tetragonal ZrSiO4(100) on top of cubic ScSe(100) by ML-r2SCAN+rVV10 (remark: this method failed a lab check) => work of separation 1.2 J/m²
As1 Ge1 La2 (space group Cmcm) by ML-r2SCAN+rVV10 => plasma frequency 2.4 eV
Ga1 Na1 O6 Si2 (space group C2/c) by ML-HSE06 => predicted band gap 6.5 eV
MgCd4O5 (space group Pc) by ML-HSE06 => electronic permittivity 4.2